formula & symmetry & theory & phonon zero-point energy E$_{ZP}$ [meV atom⁻¹] \\
\hline
La2SrNi2 & P4/mbm & ML-DFT (r2SCAN) & 15.6 \\
MnRu$_3$ & C2/m & ML-DFT (r2SCAN) & 33.8 \\